Estimates from a network trained on simulations for possibly hypothetical materials (not first-principles results).

tetragonal Rb7P7IrF45 (I-42d, tetragonal)
functional: ML-hybrid DFT (HSE06)
optical dielectric constant: 1.86

monoclinic CaCuMnSe3 (10-1) surface (P21/m, monoclinic)
functional: ML-r²SCAN+rVV10
vacuum work function: 4.81 eV

SrSiAlON glass (23.5 at.% Sr, 13.3 at.% Si, 9.2 at.% Al, 34 at.% O and 20 at.% N)
functional: ML-DFT (r2SCAN)
remark: a learned potential made the glass
form. energy: -2.37 eV atom⁻¹

Ru5Mo8 (I-43m)
functional: ML-DFT (r2SCAN)
bulk modulus: 288 GPa